| Compound | Space group | Case | Method | Remark | Result |
|---|---|---|---|---|---|
| ordered Mg0.5Zn0.5In2Se4 | R3m | - | ML-r2SCAN+rVV10 | - | predicted band gap E_g 0.39 eV |
| magnesium molybdenum nitride Mg3MoN4 | Pmn21 | neutral Mg vacancy, under magnesium-rich conditions | ML-r2SCAN | - | formation enthalpy 6.92 eV |
| BaSrCo2O6 | P-6m2 | Ba and Co on each other's sites, charge: 0 | ML-r2SCAN+U | - | site-exchange energy for two neighboring atoms 6.38 eV |
| amorphous GeAsSe (atomic ratio Ge:As:Se = 33:21:46) | - | - | ML-HSE06 | a learned potential made the glass | predicted bandgap energy with band tails omitted 1.86 eV |